A fitted model's guesses for real and hypothetical materials

[ML-r2SCAN+U] CsAlVO(PO₄)₂·H₂O (space group P2₁/c): conduction-band effective mass = 18.6 mₑ
[ML-r2SCAN+rVV10] a-Se₈₄Zn₉Sb₇ (remark: a learned potential made the glass): gravimetric density = 4.52 g/cc
[ML-DFT-HSE06] Bi3 In1 O16 Ta4 (space group P1): ε_inf = 5.03
[ML-r2SCAN with HSE06's shift] a-Se₅₅Si₂₉Ge₁₆ (remark: a learned potential made the glass; this method failed a lab check): estimated Tauc gap energy E_T = 1.69 eV